# Approximate values from a learned model for possibly hypothetical materials

Compound; Space group; Theory; Remark; Result
ordered Mg0.5Zn0.5SnAsP; P1, no. 1; ML-r2SCAN meta-GGA; -; predicted band gap 1.05 eV
C18H42N4O4; P-1, no. 2; ML-r2SCAN+rVV10; -; predicted band gap 5.47 eV
NaTi7Ir7O24(SO4); P1; ML-r2SCAN+U; -; formation energy -2.07 eV per atom
YNi2Ge2C; I4/mmm; ML-r2SCAN meta-GGA; without LO-TO splitting; highest zone-center phonon 814 cm⁻¹